Estimates for ideal, clean interfaces

Crystal; Theory; Remark; Result
Cu3Au (111) bonded to Sr-terminated SrSnO3 (010) (orthorhombic perovskite type); ML-estimated r2SCAN+rVV10; this method failed a lab check: a work of adhesion's change between two substrates; reversible work per unit area to separate the interface into two free surfaces 0.91 J/m^2
hexagonal PtSb (10-10) deposited on orthorhombic SrNbO3 (010); ML-estimated r2SCAN+rVV10; -; work per unit area to separate the interface into two free surfaces 1.42 J/m^2
cubic CuI (111)A deposited on zinc-blende AlSb (111)A; ML-estimated r2SCAN+rVV10; -; work per unit area to separate the interface into two free surfaces 0.68 J/m^2
rhombohedral HgIn (11-20) deposited on pyrite-type CuS2 (110); ML-estimated r2SCAN+rVV10; -; work per unit area to separate the interface into two free surfaces 1.04 J/m^2
Al (001) bonded to Si-terminated W5Si3 (110) (W5Si3 type); ML-estimated r2SCAN+rVV10; this method has passed no lab check, and failed one on pairs that react; reversible work per unit area to separate the interface into two free surfaces 2.1 J/m^2
P63/mmc Ru(10-10) on R-3 CaSnO3(10-14); ML-estimated r2SCAN+rVV10; this method failed a lab check: work of separation; work per unit area to separate the interface into two free surfaces 2.05 J/m^2
cubic V3Si (110) deposited on cubic MgAg (110); ML-estimated r2SCAN+rVV10; -; work per unit area to separate the interface into two free surfaces 2.76 J/m^2
Fd-3m NdPt2(110) on P63/mmc Pm(0001); ML-estimated r2SCAN+rVV10; -; work per unit area to separate the interface into two free surfaces 3.2 J/m^2
monoclinic NbAs2 (001) deposited on monoclinic Pt5Se4 (001); ML-estimated r2SCAN+rVV10; -; work per unit area to separate the interface into two free surfaces 2.29 J/m^2
body-centered tetragonal In (001) deposited on orthorhombic YCuS2 (100); ML-estimated r2SCAN+rVV10; this method failed a lab check: work of separation; work per unit area to separate the interface into two free surfaces 0.48 J/m^2
P-62m Pd2Ge(11-21) on P-6m2 WN(0001); ML-estimated r2SCAN+rVV10; -; work per unit area to separate the interface into two free surfaces 4.34 J/m^2
Rh (111) bonded to Si-terminated Ti3SiC2 (0001) (312 MAX type); ML-estimated r2SCAN+rVV10; this method has passed no lab check, and failed one on pairs that react; reversible work per unit area to separate the interface into two free surfaces 5.24 J/m^2
orthorhombic Co2Si (100) deposited on tetragonal TiSb2 (101); ML-estimated r2SCAN+rVV10; -; work per unit area to separate the interface into two free surfaces 3.56 J/m^2
α-CdP2 (010) deposited on cubic Li2Te (110); ML-estimated r2SCAN+rVV10; -; work per unit area to separate the interface into two free surfaces 0.47 J/m^2
NaCl-type ThGe (100) deposited on cubic Si (100); ML-estimated r2SCAN+rVV10; this method failed a lab check: work of separation; work per unit area to separate the interface into two free surfaces 1.78 J/m^2
F-43m NiMnSb(110) on Pnma LaScO3(001); ML-estimated r2SCAN+rVV10; this method failed a lab check: work of separation; work per unit area to separate the interface into two free surfaces 1.94 J/m^2